Calculated results with some random noise added

approximate HSE06 gives substitutional Si on the Hf sublattice paired with Si at a Hf site in HfZrO4 [Pc] (an ordered alloy) (remark: some electrons of Si_Hf–Si_Hf(-2) may be the host's own) a binding energy (positive if they attract) (Si_Hf(-1) + Si_Hf(-1) → Si_Hf–Si_Hf(-2)) of 1.23 eV.
approximate HSE06 gives a complex of Lu on the Hf sublattice and a single C atom replacing O at nearest-neighbour separation in monoclinic HfO2 [P21/c] a complex binding energy, C_O(-2) + Lu_Hf(-1) → C_O–Lu_Hf(-3) of -1.02 eV.
approximate HSE06 predicts that the B_Si-P_Si pair in 4H-SiC [P63mc] has a binding energy (positive if they attract) (between neutral defects) of 2.83 eV.
approximate HSE06 predicts that the In_Si-Ni_i pair in Si-I has an association energy for In_Si(0) + Ni_i(0) → In_Si–Ni_i(0) of 0.4 eV.
approximate HSE06 predicts that interstitial N next to interstitial N in w-AlN has a binding energy (positive if they attract) (N_i(-1) + N_i(0) → N_i–N_i(-1)) of 0.76 eV.
approximate HSE06 gives S at a N site paired with the N vacancy in wurtzite GaN an energy lowering upon pairing, S_N(+1) + v_N(+1) → S_N–v_N(+2) of 0.07 eV.